ML estimates for materials that may not exist (not simulated directly):

When CdIn2S4 [I-42m] is calculated with ML-r2SCAN, the electron effective mass is 0.209 electron masses.
We ran ML-HSE06 with spin-orbit coupling where it matters, over all directions on triclinic Fr$_{8}$Ge$_{2}$MoRu$_{2}$O$_{15}$ [P1] and found that its electron effective mass is 13.8 electron masses.
We ran ML-r2SCAN+rVV10 on rhombohedral InTaCl$_{6}$ [R-3m] and found that its electron effective mass is 1.97 electron masses.
We ran ML-r2SCAN+rVV10 on RbTaCl6 [C2/c] and found that its electron effective mass is 3.8 electron masses.
We ran ML-HSE06 with spin-orbit coupling where it matters, over all directions on YAgSnPbS4 [P-1] and found that its electron effective mass is 0.38 electron masses.
When Al4Cr3Mo3O24 [P-43m] is calculated with ML-r2SCAN+U, the electron effective mass is 13.3 electron masses.
When monoclinic Ba$_{4}$Co$_{2}$NiAgO$_{10}$ [C2/c] is calculated with ML-r2SCAN+U, the electron effective mass is 9.5 electron masses.
We ran ML-r2SCAN+rVV10 on KLiSnSe2 [C2/m] and found that its electron effective mass is 0.39 electron masses.
When monoclinic SrCO$_{2}$ [C2/c] is calculated with ML-r2SCAN+rVV10, the electron effective mass is 1.92 electron masses.
When monoclinic Cs$_{3}$RuC$_{5}$N$_{5}$ [P2$_{1}$/m] is calculated with ML-r2SCAN+rVV10, the electron effective mass is 4.5 electron masses.
We ran ML-r2SCAN on tetragonal K$_{3}$ZnF$_{5}$ [I4/mcm] and found that its electron effective mass is 0.60 electron masses.
We ran ML-r2SCAN+U on orthorhombic MgCo(AsO$_{4}$)(OH) [P2$_{1}$2$_{1}$2$_{1}$] and found that its electron effective mass is 0.47 electron masses.
When monoclinic Sr$_{5}$B$_{4}$O$_{10}$F$_{2}$ [C2/c] is calculated with ML-r2SCAN, the electron effective mass is 0.56 electron masses.
We ran ML-r2SCAN+rVV10 on orthorhombic Cs$_{3}$RbTa$_{2}$Se$_{2}$Cl$_{10}$ [Cmcm] and found that its electron effective mass is 2.56 electron masses.
We ran ML-r2SCAN on tetragonal LaAgMo$_{2}$O$_{8}$ [I-4] and found that its electron effective mass is 1.91 electron masses.
When cubic Sr$_{6}$TiO$_{8}$ [Fm-3m] is calculated with ML-r2SCAN, the electron effective mass is 1.64 electron masses.
When Ni2InSbO6 [C2/c] is calculated with ML-r2SCAN, the electron effective mass is 0.30 electron masses.
When C18H24CuBr2O12 [P-1] is calculated with ML-r2SCAN+rVV10, the electron effective mass is 21.3 electron masses.
We ran ML-r2SCAN+U on triclinic MnVF$_{5}$ [P1] and found that its electron effective mass is 21.0 electron masses.
When tetragonal CsK$_{2}$CdBr$_{5}$ [I4/mcm] is calculated with ML-r2SCAN+rVV10, the electron effective mass is 0.46 electron masses.
We ran ML-r2SCAN on rhombohedral Sr$_{3}$SeO$_{6}$ [R-3] and found that its electron effective mass is 0.61 electron masses.
When orthorhombic U$_{2}$Sb$_{6}$O$_{19}$ [Cmcm] is calculated with ML-r2SCAN+U, the electron effective mass is 2.33 electron masses.
We ran ML-r2SCAN+rVV10 on monoclinic C$_{14}$H$_{10}$N$_{4}$O$_{6}$ [P2$_{1}$/c] and found that its electron effective mass is 6.0 electron masses.
We ran ML-r2SCAN+rVV10 on BaMo2O6 [C2/c] and found that its electron effective mass is 3.3 electron masses.